amorphous Ga60Al32Sc8 oxide / ML-HSE (remark: a learned potential made the glass) / estimated energy gap including band tails 4.5 eV
glassy Al₀.₄₅Mg₀.₂₃Ta₀.₂₂Si₀.₁O₁.₅₃₄N₀.₀₈₁ / ML-r2SCAN+rVV10 (remark: a learned potential made the glass) / E 124 GPa
Sr₁₂Zr₆Ge₄SeO₁₅ in I4/m, tetragonal, calculated at 300 K / ML-r²SCAN / k_L (no isotope scattering) 3.2 W m⁻¹ K⁻¹
Ag2MnSe3S in P1 / ML-HSE / ΔH_f -0.3 eV atom⁻¹
La₂CrO₆ in I4̄2m, tetragonal / ML-HSE / high-frequency dielectric constant 3.9
tetragonal MnAl(201) contact on orthorhombic YF₃(010) / ML-r2SCAN+rVV10 with HSE06 band edges (remark: this method failed a lab check) / electron barrier height 2.9 eV
HgZn2Te3 in I4cm / ML-HSEsol / static ε_r 12
VPd3Co2 in Cmmm / ML-r²SCAN / bulk modulus 177 GPa
In0.375Al0.4375Ga0.1875As/In0.3125Al0.6875As0.875P0.125 on In0.75Al0.25As(001) / ML-HSE06 + SOC (remark: this method failed a lab check) / band offset CBM(In₀.₃₁₂₅Al₀.₆₈₇₅As₀.₈₇₅P₀.₁₂₅) − CBM(In₀.₃₇₅Al₀.₄₃₇₅Ga₀.₁₈₇₅As) 0.4 eV
glassy 26.9B₂O₃–26.9Al₂O₃–46.2SiO₂ (mol%) / ML-r2SCAN with HSE06's shift (remark: a learned potential made the glass; this method failed a lab check) / estimated E_g (Tauc) 6.9 eV
ordered Ca₀.₅Ba₀.₅AlSiN₃(010) in Pc, monoclinic / ML-r²SCAN / surface formation energy 1.6 J/m²
Hf₅Bi(101̄1) in R32, rhombohedral / ML-r²SCAN / surface formation energy 1.5 J/m²
largely disordered CuTi on amorphous HfO2 with 2 O/nm² between them / ML-r²SCAN (remark: a learned potential made the glass; this method failed a lab check) / metal gate effective work function 3.8 eV
Y₂Co₁₅Ni₂ in C2/m, monoclinic / ML-r²SCAN / ω_p 3.7 eV
glassy 29Al₂O₃–50.3HfO₂–20.6SiO₂ (mol%) / ML-r2SCAN+rVV10 (remark: a learned potential made the glass) / E_form -3.4 eV atom⁻¹
glassy C₆₄H₃₆ (density 1.680 g/cm³) / ML-r2SCAN+rVV10 (remark: a learned potential made the glass) / E 93 GPa
MnPt₆Zn in P4/mmm, tetragonal / ML-r²SCAN / bulk modulus 231 GPa
ZrBa₅Ir₄ in R3̄, rhombohedral / ML-r²SCAN / estimated energy band gap 0.0 eV
RhSbP in P2₁/c, monoclinic, point defect Ta_P, Δμ at the growth limit of lowest defect ΔH_f / ML-r2SCAN with HSE06 band edges (remark: further charges may be stable) / ΔH_f (E_F = E_VBM + E_g/2) 3.1 eV
C₈H₂Cl₂N₂O₂ in Pnma, orthorhombic / ML-r2SCAN+rVV10 / effective mass of a hole (m*_h) 4 m_e
CaIrO₄ in C2/c, monoclinic, Ca vacancy (V_Ca) diffusion, ion charge: 2, path: the easiest / ML-HSE06 on a learned potential's paths / migration energy ΔE_m 1.0 eV
CoRh₂Pt₅ in R3, rhombohedral / ML-r2SCAN, quasi-harmonic to first order / mean linear thermal expansion coefficient at room temperature from r2SCAN 10 ppm/K
cubic CoSi₂(110) contact on cubic Y₂O₃(110) / ML-r2SCAN+rVV10 with HSE06 band edges (remark: this method failed a lab check) / electron barrier height 1.9 eV
Pd₇ZnAs₂ in I4/mmm, tetragonal / ML-r²SCAN / estimated energy band gap 0.0 eV
Ge(110)–Nb₃Sb interface / ML-r2SCAN with HSE06 band edges (remark: this method failed a lab check) / electron barrier height 0.5 eV
AlGaAs₂(001)–IrSn interface / ML-r2SCAN with HSE06 band edges (remark: this method failed a lab check) / electron barrier height 1.0 eV
Ga6Sn4Ge2Te15 in Pm, (101) surface, from the bulk band edges / ML-r2SCAN+rVV10 / ionization potential (IP) 4.9 eV
NaAgSiS₃(110) in C222₁, orthorhombic, from the bulk band edges / ML-HSE / ionization potential (IP) 5.8 eV
Nb₄Br₃Cl₃F₄ in P1, triclinic / ML-r2SCAN+rVV10 / estimated energy band gap 1.1 eV
amorphous Si56H31N13 at 1.966 g/cm³ / ML-r²SCAN (remark: a learned potential made the glass) / static dielectric constant 10
Y₂HfO₆ in P2₁/c, monoclinic / ML-r²SCAN / estimated energy band gap 3.9 eV
Ca₂La₃Ge₃F₁₉ in P3̄m1, trigonal / ML-r2SCAN+U and HSE06 / high-frequency dielectric constant 2.6